Approximate values from a learned model (not calculations).

When LiGaP4O12 [C2/c] (evaluated at temperature T = 300 K) is calculated with ML-DFT-r2SCAN, the isotopically pure lattice thermal conductivity is 2.44 W/(m K).
We ran ML-DFT-r2SCAN on Cu3(OH)2F4 [P21/c] (evaluated at temperature T = 300 K) and found that its isotopically pure lattice thermal conductivity is 3.3 W/(m K).
We ran ML-DFT-r2SCAN on In2Nb4O11 [P21] (evaluated at temperature T = 300 K) and found that its isotopically pure lattice thermal conductivity is 1.22 W/(m K).
We ran ML-r2SCAN+U on NiVTcO7 [R-3] (evaluated at temperature T = 300 K) and found that its isotopically pure lattice thermal conductivity is 2.63 W/(m K).
We ran ML-r2SCAN+rVV10 on Rb7Ag7Sn2MoIr14O35 [P-1] (temperature: 300) and found that its mean lattice thermal conductivity with one isotope of each element at 300 K by the Boltzmann equation in r2SCAN is 5.6 W/(m K).
We ran ML-r2SCAN+U on Ba2Mo3O8 [P63mc] (at 300 K) and found that its isotopically pure lattice thermal conductivity is 3.5 W/(m K).
We ran ML-DFT-r2SCAN on GeSi2As4 [I-42m] (evaluated at temperature T = 300 K) and found that its isotopically pure lattice thermal conductivity is 17.6 W/(m K).
When Hf6Pa3Ga3Sb7Pd6Rh3 [I-42d] (temperature: 300) is calculated with ML-DFT-r2SCAN, the mean lattice thermal conductivity with one isotope of each element at 300 K by the Boltzmann equation in r2SCAN is 5.3 W/(m K).
We ran ML-DFT-r2SCAN on LaGeN2H [P63mc] (temperature: 300) and found that its mean lattice thermal conductivity with one isotope of each element at 300 K by the Boltzmann equation in r2SCAN is 12.3 W/(m K).
When Ca2ZnO3 [P4] is calculated with ML-DFT-r2SCAN, the mean lattice thermal conductivity with one isotope of each element at 300 K by the Boltzmann equation in r2SCAN is 3.9 W/(m K).
When Pb2(CO3)F [P63/m] (at 300 K) is calculated with ML-DFT-r2SCAN, the isotopically pure lattice thermal conductivity is 0.85 W/(m K).
We ran ML-r2SCAN+rVV10 on Cu3TaS4 [Pmn21] and found that its mean lattice thermal conductivity with one isotope of each element at 300 K by the Boltzmann equation in r2SCAN is 3.04 W/(m K).
We ran ML-r2SCAN+rVV10 on Te2As [C2] (temperature: 300) and found that its mean lattice thermal conductivity with one isotope of each element at 300 K by the Boltzmann equation in r2SCAN is 1.04 W/(m K).
When Ca2Cu(CO3)3 [Cc] (temperature: 300) is calculated with ML-DFT-r2SCAN, the mean lattice thermal conductivity with one isotope of each element at 300 K by the Boltzmann equation in r2SCAN is 1.39 W/(m K).
When NiGeO2 [P1] (evaluated at temperature T = 300 K) is calculated with ML-r2SCAN+U, the isotopically pure lattice thermal conductivity is 2.82 W/(m K).
When Sr6ZrO8 [Fm-3m] is calculated with ML-DFT-r2SCAN, the mean lattice thermal conductivity with one isotope of each element at 300 K by the Boltzmann equation in r2SCAN is 4.7 W/(m K).